Surrogate-model predictions

surrogate r2SCAN+rVV10 gives the TiN(001)/Y2Si2O7(110) interface (remark: this method failed a lab check: a work of adhesion's change between two substrates) a work of separation of 0.95 J/m².
surrogate r2SCAN+rVV10 predicts that the orthorhombic Ta3S2(010)/orthorhombic KAuO2(011) interface (remark: this method failed a lab check: work of separation) has a work of separation of 0.38 J/m².
surrogate r2SCAN+rVV10 predicts that the tetragonal YSi2(001)/tetragonal BaNb4O6(001) interface has a work of separation of 1 J/m².
surrogate r2SCAN+rVV10 predicts that P4/mmm TaRu(110) on Fm-3m GeTe(100) (remark: this method failed a lab check: work of separation) has a work of separation of 2.51 J/m².
surrogate r2SCAN+rVV10 predicts that the CuAu-I-type MnPt(110)/rhombohedral BiFeO3(11-20) interface (remark: this method failed a lab check: work of separation) has a work of separation of 1.99 J/m².
surrogate r2SCAN+rVV10 predicts that Pm-3m Sc3InN(110) on Pm-3m ErMg(110) has a work of separation of 2.09 J/m².
surrogate r2SCAN+rVV10 predicts that the orthorhombic Au2O3(010)/rhombohedral KErS2(0001) interface has a work of separation of 0.81 J/m².
surrogate r2SCAN+rVV10 gives the Pd(111)/N-terminated Ti3AlN(001) interface (remark: this method has passed no lab check, and failed one on pairs that react) a work of separation of 4.1 J/m².
surrogate r2SCAN+rVV10 gives Fm-3m DyH2(111) on P4/nmm NaMgAs(001) (remark: this method failed a lab check: work of separation) a work of separation of 0.46 J/m².
surrogate r2SCAN+rVV10 gives the MAX-phase Zr2InN(10-10)/trigonal Tm2O2S(0001) interface (remark: this method failed a lab check: work of separation) a work of separation of 1.41 J/m².
surrogate r2SCAN+rVV10 gives Fm-3m TaN(100) on Fd-3m Ti2C(111) a work of separation of 4.37 J/m².
surrogate r2SCAN+rVV10 predicts that the hexagonal AuSn(10-11)/rhombohedral HgIn(10-14) interface has a work of separation of 1.4 J/m².
surrogate r2SCAN+rVV10 gives C2/c BiVO4(010) on P2/c InNbO4(110) a work of separation of 0.94 J/m².
surrogate r2SCAN+rVV10 gives the orthorhombic YGe3(010)/cubic InSb(110) interface (remark: this method failed a lab check: work of separation) a work of separation of 1.46 J/m².
surrogate r2SCAN+rVV10 gives the rhombohedral PdCoO2(0001)/palmierite-type Ba3V2O8(0001) interface (remark: this method failed a lab check: work of separation) a work of separation of 1.31 J/m².
surrogate r2SCAN+rVV10 gives I-42d CuInS2(110) on I-42d ZnGeP2(110) a work of separation of 1.68 J/m².